Estimated by a model fitted to DFT

* P6/mmm ThIr5(10-10) on P21212 Pd7Se4(110): estimated r2SCAN+rVV10 work of separation 3.61 J/m^2